Q: What does ML-HSE06 hybrid DFT give for Sb-site Zn (Zn_Sb) in SrAgSb (#62) (remark: further charges may be stable)?
A: The (-/0) defect level above the top of the valence band is 0.06 eV.

Task: estimate the ML-DD-RSH-CAM result for N on S's site in Cs2Zn3S4O4 (P21) (remark: further charges may be stable).
Answer: (-/0) defect level above the top of the valence band 3.09 eV

Task: estimate the ML-DD-RSH-CAM result for C on N's site in C7H11CuI2N2 (C2/m) (remark: further charges may be stable).
Answer: (-/0) defect level above the top of the valence band 2.96 eV

Task: estimate the ML-r²SCAN with HSE06 band edges result for a Pt-on-Sc antisite defect (Pt_Sc) in MgPtSc₂O₆ (#148) (remark: further charges may be stable).
Answer: (-/0) defect level above the top of the valence band 2.61 eV

Q: What does ML-HSE06 hybrid DFT give for N on O's site in CaAs2O6 (P-31m) (remark: further charges may be stable)?
A: The (-/0) defect level above the top of the valence band is 3.14 eV.

Q: What does ML-DD-RSH-CAM give for O-site N (N_O) in SI₂O₆ (#15) (remark: further charges may be stable)?
A: The (-/0) defect level above the top of the valence band is 1.86 eV.

Q: What does ML-r²SCAN with HSE06 band edges give for an O vacancy (V_O) in SnMo₂O₈ (#164) (remark: further charges may be stable)?
A: The (-/0) defect level above the top of the valence band is 4.33 eV.

Task: estimate the ML-HSE06 hybrid DFT result for Sb-site Sn (Sn_Sb) in ScSbTe₃ (#62) (remark: further charges may be stable).
Answer: (-/0) defect level above the top of the valence band 0.04 eV

Task: estimate the ML-r²SCAN+rVV10 with HSE06 band edges result for In-site Ni (Ni_In) in chalcopyrite AgInTe₂ (remark: further charges may be stable).
Answer: (-/0) defect level above the top of the valence band 0.28 eV

Q: What does ML-r²SCAN with HSE06 band edges give for N-site Si (Si_N) in β-CuSCN (#186) (remark: further charges may be stable)?
A: The (-/0) defect level above the top of the valence band is 1.51 eV.

Task: estimate the ML-HSE06 hybrid DFT result for Sn-site Ni (Ni_Sn) in Li₂CdSnTe₂S₂ (#42) (remark: further charges may be stable).
Answer: (-/0) defect level above the top of the valence band 0.36 eV

Q: What does ML-HSE06 hybrid DFT give for Y-site Mg (Mg_Y) in monoclinic Y₄Al₂O₉ (remark: further charges may be stable)?
A: The (-/0) defect level above the top of the valence band is 1.05 eV.